Surrogate-model predictions for known or invented materials.

Formula  Theory  Remark  Result
junction between In0.25Al0.625Ga0.125Sb and Al0.5Ga0.5As0.375Sb0.625, pseudomorphic on AlAs0.25Sb0.75(110)  ML-HSE06 with spin–orbit coupling  this method failed a lab check  VBM of In0.25Al0.625Ga0.125Sb relative to Al0.5Ga0.5As0.375Sb0.625 0.30 eV
junction between In0.25Al0.4375Ga0.3125N and AlxGa1−xN (x = 0.125), pseudomorphic on GaN(0001)  ML-HSE06 with spin–orbit coupling  this method failed a lab check  VBM of In0.25Al0.4375Ga0.3125N relative to Al0.125Ga0.875N 0.10 eV
junction between ZnxCd1−xTe (x = 0.0625) and Hg0.3125Cd0.625Mg0.0625Te, pseudomorphic on CdTe(001)  ML-HSE06 with spin–orbit coupling  this method failed a lab check  VBM of Zn0.0625Cd0.9375Te relative to Hg0.3125Cd0.625Mg0.0625Te -0.13 eV
MgS/In0.4375Al0.25Ga0.3125As0.4375Sb0.5625 on CdS(001)  ML-HSE06 with spin–orbit coupling  this method failed a lab check  VBM of MgS relative to In0.4375Al0.25Ga0.3125As0.4375Sb0.5625 -2.49 eV
junction between Hg0.0625Cd0.5Mg0.4375S0.125Se0.75Te0.125 and InAs1−xPx (x = 0.6875), pseudomorphic on Ge(110)  ML-HSE06 with spin–orbit coupling  this method failed a lab check  VBM of Hg0.0625Cd0.5Mg0.4375S0.125Se0.75Te0.125 relative to InAs0.3125P0.6875 -0.64 eV
junction between ZnSe1−xTex (x = 0.0625) and Al0.75Ga0.25As0.5P0.5, pseudomorphic on GaAs(001)  ML-HSE06 with spin–orbit coupling  this method failed a lab check  VBM of ZnSe0.9375Te0.0625 relative to Al0.75Ga0.25As0.5P0.5 -0.24 eV
junction between HgxCd1−xTe (x = 0.6875) and HgxCd1−xTe (x = 0.5), pseudomorphic on CdTe(001)  ML-HSE06 with spin–orbit coupling  this method failed a lab check  VBM of Hg0.6875Cd0.3125Te relative to Hg0.5Cd0.5Te 0.08 eV
junction between AlxGa1−xSb (x = 0.875) and In0.0625Ga0.9375As0.0625Sb0.9375, pseudomorphic on InP(001)  ML-HSE06 with spin–orbit coupling  this method failed a lab check  VBM of Al0.875Ga0.125Sb relative to In0.0625Ga0.9375As0.0625Sb0.9375 -0.38 eV
InAs/AlP on In0.8125Ga0.1875P(001)  ML-HSE06 with spin–orbit coupling  this method failed a lab check  VBM of InAs relative to AlP 0.93 eV
junction between In0.125Al0.0625Ga0.8125As and In0.5Ga0.5As0.75P0.25, pseudomorphic on GaAs(110)  ML-HSE06 with spin–orbit coupling  this method failed a lab check  VBM of In0.125Al0.0625Ga0.8125As relative to In0.5Ga0.5As0.75P0.25 -0.05 eV
In0.9375Ga0.0625As0.9375Sb0.0625/In0.125Al0.625Ga0.25As on Ge(110)  ML-HSE06 with spin–orbit coupling  this method failed a lab check  VBM of In0.9375Ga0.0625As0.9375Sb0.0625 relative to In0.125Al0.625Ga0.25As 0.77 eV
junction between InP and In0.25Al0.75As0.25Sb0.75, pseudomorphic on InP(001)  ML-HSE06 with spin–orbit coupling  this method failed a lab check  VBM of InP relative to In0.25Al0.75As0.25Sb0.75 -0.90 eV
junction between AlxGa1−xSb (x = 0.25) and InxAl1−xP (x = 0.75), pseudomorphic on InP(001)  ML-HSE06 with spin–orbit coupling  this method failed a lab check  VBM of Al0.25Ga0.75Sb relative to In0.75Al0.25P 1.24 eV
junction between In0.25Al0.75P0.4375Sb0.5625 and InxGa1−xAs (x = 0.625), pseudomorphic on InAs0.3125P0.6875(110)  ML-HSE06 with spin–orbit coupling  this method failed a lab check  VBM of In0.25Al0.75P0.4375Sb0.5625 relative to In0.625Ga0.375As 0.02 eV
InAs0.6875P0.3125/InP on InAs(001)  ML-HSE06 with spin–orbit coupling  this method failed a lab check  VBM of InAs0.6875P0.3125 relative to InP 0.17 eV
In0.125Ga0.875As0.6875Sb0.3125/AlSb on InP(001)  ML-HSE06 with spin–orbit coupling  this method failed a lab check  VBM of In0.125Ga0.875As0.6875Sb0.3125 relative to AlSb -0.09 eV
junction between In0.3125Ga0.6875As0.4375Sb0.5625 and Hg0.125Zn0.875S0.4375Te0.5625, pseudomorphic on InAs0.75P0.25(110)  ML-HSE06 with spin–orbit coupling  this method failed a lab check  VBM of In0.3125Ga0.6875As0.4375Sb0.5625 relative to Hg0.125Zn0.875S0.4375Te0.5625 0.70 eV
junction between InxGa1−xAs (x = 0.4375) and Hg0.5Mg0.5S0.875Se0.125, pseudomorphic on InP(001)  ML-HSE06 with spin–orbit coupling  this method failed a lab check  VBM of In0.4375Ga0.5625As relative to Hg0.5Mg0.5S0.875Se0.125 1.19 eV
junction between MgS and Hg0.1875Zn0.1875Mg0.625S, pseudomorphic on InP(001)  ML-HSE06 with spin–orbit coupling  this method failed a lab check  VBM of MgS relative to Hg0.1875Zn0.1875Mg0.625S -0.62 eV
junction between AlxGa1−xAs (x = 0.9375) and AlAs1−xPx (x = 0.5), pseudomorphic on GaAs(001)  ML-HSE06 with spin–orbit coupling  this method failed a lab check  VBM of Al0.9375Ga0.0625As relative to AlAs0.5P0.5 0.21 eV
junction between AlSb and In0.125Al0.875As0.125Sb0.875, pseudomorphic on AlSb(001)  ML-HSE06 with spin–orbit coupling  this method failed a lab check  VBM of AlSb relative to In0.125Al0.875As0.125Sb0.875 -0.02 eV
junction between AlxGa1−xN (x = 0.25) and InxAl1−xN (x = 0.1875), pseudomorphic on AlN(0001)  ML-HSE06 with spin–orbit coupling  this method failed a lab check  VBM of Al0.25Ga0.75N relative to In0.1875Al0.8125N 0.08 eV
In0.6875Ga0.3125As0.6875Sb0.3125/Hg0.6875Cd0.3125Se on Zn0.0625Cd0.9375Se(001)  ML-HSE06 with spin–orbit coupling  this method failed a lab check  VBM of In0.6875Ga0.3125As0.6875Sb0.3125 relative to Hg0.6875Cd0.3125Se 0.51 eV
junction between In0.8125Al0.1875As0.6875P0.3125 and InP, pseudomorphic on InP(110)  ML-HSE06 with spin–orbit coupling  this method failed a lab check  VBM of In0.8125Al0.1875As0.6875P0.3125 relative to InP 0.30 eV
junction between In0.625Al0.0625Ga0.3125As and MgSe1−xTex (x = 0.0625), pseudomorphic on ZnTe(110)  ML-HSE06 with spin–orbit coupling  this method failed a lab check  VBM of In0.625Al0.0625Ga0.3125As relative to MgSe0.9375Te0.0625 1.54 eV
In0.4375Al0.25Ga0.3125P/InP on InP(001)  ML-HSE06 with spin–orbit coupling  this method failed a lab check  VBM of In0.4375Al0.25Ga0.3125P relative to InP 0.09 eV
In0.5625Ga0.4375As/In0.625Ga0.375As0.5P0.5 on In0.75Al0.25As(001)  ML-HSE06 with spin–orbit coupling  this method failed a lab check  VBM of In0.5625Ga0.4375As relative to In0.625Ga0.375As0.5P0.5 0.12 eV
junction between InxGa1−xAs (x = 0.375) and AlAs1−xSbx (x = 0.75), pseudomorphic on InP(001)  ML-HSE06 with spin–orbit coupling  this method failed a lab check  VBM of In0.375Ga0.625As relative to AlAs0.25Sb0.75 -0.19 eV
junction between InAs1−xPx (x = 0.5625) and InAs1−xPx (x = 0.25), pseudomorphic on GaAs(001)  ML-HSE06 with spin–orbit coupling  this method failed a lab check  VBM of InAs0.4375P0.5625 relative to InAs0.75P0.25 -0.19 eV
AlP0.5625Sb0.4375/Ge0.90625Sn0.09375 on Ge(110)  ML-HSE06 with spin–orbit coupling  this method failed a lab check  VBM of AlP0.5625Sb0.4375 relative to Ge0.90625Sn0.09375 -0.95 eV
Al0.8125Ga0.1875As/In0.8125Ga0.1875P on GaP(110)  ML-HSE06 with spin–orbit coupling  this method failed a lab check  VBM of Al0.8125Ga0.1875As relative to In0.8125Ga0.1875P -0.11 eV
junction between InAs1−xPx (x = 0.0625) and CdxMg1−xSe (x = 0.3125), pseudomorphic on GaSb(001)  ML-HSE06 with spin–orbit coupling  this method failed a lab check  VBM of InAs0.9375P0.0625 relative to Cd0.3125Mg0.6875Se 1.29 eV